| compound | space group | functional | cohesive energy with spin-orbit coupling [eV/atom] |
|---|---|---|---|
| Ga3Mn4Sc2C3 | C2/c | ML-r2SCAN | 4.8 |
| Sn2Ag14Al3Sc2 | P1 | ML-r2SCAN | 3.2 |
| Al3Ir2La | Cmcm | ML-r2SCAN | 5.5 |
| SnV3S | Pnma | ML-r2SCAN | 4.5 |
| Ir2LuSi | I4_1/amd | ML-r2SCAN | 6.5 |
| In3AuBa4 | P4/mmm | ML-r2SCAN | 2.9 |
| PtIr6Sb | Pm-3 | ML-r2SCAN | 5.7 |
| AgPd3Ba8 | R-3m | ML-r2SCAN+rVV10 | 3.2 |